β-Al0.25In0.25Ga1.5O3/β-Al1.5In0.25Ga0.25O3 on β-Al1.25In0.25Ga0.5O3(001); an ML model of a dielectric-dependent hybrid + spin-orbit coupling (remark: this method failed a lab check); ΔEv (β-Al₀.₂₅In₀.₂₅Ga₁.₅O₃ relative to β-Al₁.₅In₀.₂₅Ga₀.₂₅O₃) 0.3 eV